Crystal, Method, Remark, Mean bond length [Å]
"glassy Ta₂O₅-TiO₂-GeO₂-Nb₂O₅ (26.2 mol% TiO₂, 20 mol% GeO₂ and 4.6 mol% Nb₂O₅, balance Ta₂O₅)", ML-r2SCAN+rVV10, a learned potential made the glass, 1.928
"glassy In₂O₃-Al₂O₃-SnO₂ (26.1 mol% SnO₂ and 25.2 mol% Al₂O₃, balance In₂O₃)", ML-r2SCAN+rVV10, a learned potential made the glass, 2.055